# A fitted model's guesses for materials that may not exist (not first-principles results)

We ran ML-r²SCANh on Bi7In8LaO24 [P1] and found that its volume is 14.1 Å³/atom.
When La2PtAuSi4 [Amm2, No. 38] is calculated with ML-r²SCAN, the volume is 20.0 Å³/atom.
We ran ML-r²SCAN+rVV10 on BaI2 [P2_1/c, No. 14] and found that its widest phonon gap is 0 cm-1.
When SrCeCoFeO6 [Cm] is calculated with ML-HSE06, the electronic polarisability is 17.4 Å³ per formula unit.
We ran ML-r²SCAN shifted to the HSE06 gap on LiCdGaF6 [Imma, No. 74] and found that its predicted onset above band gap is 0.774 eV.
We ran ML-HSE06 with spin–orbit coupling on the GaP0.4375As0.5625–Ga0.75In0.25As heterointerface, pseudomorphic on GaAs(110) and found that its predicted second layer's gap is 0.97 eV.
When Li7NbN4 [P4_2/nmc, No. 137] (300 K) is calculated with ML-r²SCAN, the lattice thermal conductivity is 5.7 W/(m K).
We ran ML-r²SCAN on BaZnCu2O4 [I4/mmm, No. 139] and found that its elastic constant (C13) is 45 GPa.